Estimated by a model fitted to DFT

At the ML-HSE06 level, the Ag_B-N_As complex in zinc-blende BAs shows a fixed-charge binding energy (q = -1) of 1.51 eV.